Surrogate-model predictions

estimated HSE06 predicts that In on the Hf sublattice as a nearest neighbour of interstitial K in HfZrO4 [Pc] (an ordered alloy) has a complex binding energy, In_Hf(-1) + K_i(-1) → In_Hf–K_i(-2) of 0.36 eV.
estimated HSE06 gives the As_Ga-F_i complex in beta-Ga2O3 a Fermi-level-dependent binding energy at mid-gap of 0.98 eV.